Rough figures, taken from calculations and perturbed at random

When interstitial Zr atoms in the +2 charge state in ZnSe (zinc-blende, unpaired electrons: 2) is calculated with approximate r2SCAN (remark: The search reached its limit of time before it had tried every likely hop, so a lower path is likelier than usual; If the spin changes on the way, to 0 unpaired electrons, the barrier in r2SCAN could be as low as 0.74 eV; If the spin changes on the way, to 0 unpaired electrons, the barrier in HSE06 could be as low as 0.90 eV), the migration barrier (in all three dimensions) is 1.33 eV.

When Cu(i) in the 0 charge state in Si2N2O (Cmc21) (orthorhombic, unpaired electrons: 1) is calculated with approximate HSE06, the migration barrier (along [0 0 1]) is 0.28 eV.

When Cl migration by the interstitial mechanism in TiO2 (I41/amd) (anatase, charge -1) is calculated with approximate HSE06, the hopping barrier for long-range diffusion (within the (0 0 1) plane) is 0.47 eV.

We ran approximate r2SCAN on vacancy-mediated lithium diffusion in ZnS (F-43m) (zinc-blende, on Zn's site, paired with a vacancy of Zn, charge -3) (remark: The guest and the vacancy have formal charges of one sign, so they may repel, and be kept together only by the definition) and found that its migration barrier (in all three dimensions) is 1.53 eV.

When Mg hopping via vacancies in YOF (R-3m) (rhombohedral, on Y's site, paired with a vacancy of Y, charge -4) is calculated with approximate r2SCAN (remark: 1 of the search's elastic bands or relaxations gave no result, which could hide a lower path; The guest and the vacancy have formal charges of one sign, so they may repel, and be kept together only by the definition), the migration enthalpy (within the (0 0 1) plane) is 3.15 eV.

We ran approximate r2SCAN on interstitial Mg diffusion in ZrSiO4 (I41/amd) (zircon-type, charge +2) and found that its hopping barrier for long-range diffusion (along [0 0 1]) is 0.3 eV.

We ran approximate r2SCAN on the +4 state of Si atom at an interstitial site in GeO2 (rutile) and found that its activation energy for migration (along [0 0 1]) is 1.04 eV.

When F_O bound to a nearest-neighbour O vacancy [+3] in In2O3 (bixbyite) is calculated with approximate r2SCAN (remark: The guest and the vacancy have formal charges of one sign, so they may repel, and be kept together only by the definition), the migration barrier (in all three dimensions) is 1.41 eV.

When Al atom at an interstitial site carrying total charge +1 in zinc-blende ZnTe is calculated with approximate r2SCAN, the long-range migration barrier (in all three dimensions) is 0.88 eV.

When mobile interstitial Cu in the +1 charge state in wurtzite GaN is calculated with approximate HSE06, the rate-limiting migration barrier (within the (0 0 1) plane) is 0.74 eV.

We ran approximate r2SCAN on F(i) in the +1 charge state in 4H-SiC and found that its migration enthalpy (within the (0 0 1) plane) is 1.72 eV.

We ran approximate r2SCAN on the Re_W–V_W complex in W (bcc) (remark: The final single points moved r2SCAN's barrier by +0.27 eV, so it depends on the k-points, or on which electronic state a run finds) and found that its migration enthalpy (in all three dimensions) is 2.42 eV.

We ran approximate r2SCAN on the N interstitial carrying total charge -1 in SrTiO3 (tetragonal) and found that its migration barrier (in all three dimensions) is 0.91 eV.